Within ML-r2SCAN with HSE06 band edges, the V$_{Ge}$ defect in Ag$_{2}$SrGeS$_{4}$ in I-4, No. 82 (remark: further charges may be stable) is found to have a (0/-) acceptor level above the valence band of 0.90 eV.
Within ML-r²SCAN, La$_{2}$Tc$_{5}$Ag$_{4}$Ge$_{6}$W$_{2}$ in P1, No. 1 is found to have an E$_{form}$ of -0.24 eV per atom.
A neutral Ca vacancy in Ba4CaTi2O9 in P4/mmm (Ca-rich) was studied in ML-r²SCAN, where its formation energy equals 8.36 eV.
Within ML-r2SCAN+rVV10, monolayer Bi2Te3 on ZrTe2 is found to have a rigid work of separation of 0.25 J m-2.